# Machine-learning estimates for materials that may not exist (not calculations)

With ML-r²SCAN+rVV10, we obtain for Br₃FOs (space group Pmma) an energy separation to the next conduction band of the same spin of 0.0 eV.
Calculations on Y4Ni3ZrO14 (space group C2/c) with ML-r²SCAN+U yield an energy separation to the next conduction band of the same spin of 0.0 eV.
Calculations on Ag₂Br₉H₆Pu₃Zn₂ (space group Pm-3m) with ML-r²SCAN+rVV10 yield an energy separation to the next conduction band of the same spin of 0.0 eV.
With ML-r²SCAN+U, we obtain for Cl₆FLi₄Mn (space group I-4m2) an energy separation to the next conduction band of the same spin of 3.9 eV.
With ML-r²SCAN+U, we obtain for Mn₂O₉P₂Pb (space group Pnma) an energy separation to the next conduction band of the same spin of 0.0 eV.
Calculations on Lu4V2SiGe2O21 (space group P2/c) with ML-r²SCAN+U yield an energy separation to the next conduction band of the same spin of 0.0 eV.
Calculations on Cl₆IrKLi (space group P-31c) with ML-r²SCAN+rVV10 yield an energy separation to the next conduction band of the same spin of 0.0 eV.
Calculations on BiMg₂O₆Os (space group R3) with ML-r²SCAN yield an energy separation to the next conduction band of the same spin of 0.2 eV.